Estimates for ideal, clean interfaces

{"compound": "Pb(001) on CaO(001)", "method": "ML-predicted r2SCAN+rVV10", "remark": "this method failed a lab check: a work of adhesion's change between two substrates", "work of separation [J/m²]": 0.43}
{"compound": "P63/mmc Ti(10-10) on P63/mmc Al5C3N(0001)", "method": "ML-predicted r2SCAN+rVV10", "remark": "this method failed a lab check: work of separation", "work of separation [J/m²]": 2.75}
{"compound": "TaS2(0001) with a Ru2B3(10-10) overlayer", "method": "ML-predicted r2SCAN+rVV10", "work of separation [J/m²]": 1.93}
{"compound": "B(10-11) with a LaMg(111) overlayer", "method": "ML-predicted r2SCAN+rVV10", "remark": "this method failed a lab check: work of separation", "work of separation [J/m²]": 3.21}
{"compound": "Au(100) with a Zr(0001) overlayer", "method": "ML-predicted r2SCAN+rVV10", "work of separation [J/m²]": 4.15}
{"compound": "LaTe(100) with a RuO2(100) overlayer", "method": "ML-predicted r2SCAN+rVV10", "work of separation [J/m²]": 2.91}
{"compound": "RhTe(10-10) with a Sn(101) overlayer", "method": "ML-predicted r2SCAN+rVV10", "work of separation [J/m²]": 1.26}
{"compound": "Na3Sb(10-10) with an AlN(0001)A overlayer", "method": "ML-predicted r2SCAN+rVV10", "work of separation [J/m²]": 1.13}
{"compound": "Lu2Si2O7(010) with a TaSi2(10-10) overlayer", "method": "ML-predicted r2SCAN+rVV10", "remark": "this method failed a lab check: work of separation", "work of separation [J/m²]": 1.85}
{"compound": "P6/mmm CoSn(20-21) on P63/mmc Hf(10-11)", "method": "ML-predicted r2SCAN+rVV10", "work of separation [J/m²]": 3.49}
{"compound": "TmMg(110) with a Rh(111) overlayer", "method": "ML-predicted r2SCAN+rVV10", "work of separation [J/m²]": 4.44}
{"compound": "Ba2ZnN2(001) with a SrN6(001) overlayer", "method": "ML-predicted r2SCAN+rVV10", "work of separation [J/m²]": 0.67}
{"compound": "Pr2O2Te(101) with a Ti2GaN(0001) overlayer", "method": "ML-predicted r2SCAN+rVV10", "remark": "this method failed a lab check: work of separation", "work of separation [J/m²]": 1.62}
{"compound": "Cmcm YGe(010) on P63/mmc NiAs(10-11)", "method": "ML-predicted r2SCAN+rVV10", "work of separation [J/m²]": 2.52}
{"compound": "LiF(100) with a Fe2B(101) overlayer", "method": "ML-predicted r2SCAN+rVV10", "remark": "this method failed a lab check: work of separation", "work of separation [J/m²]": 0.38}
{"compound": "R-3m RbLaO2(10-14) on I4/mmm Sr2ZnN2(001)", "method": "ML-predicted r2SCAN+rVV10", "work of separation [J/m²]": 1.42}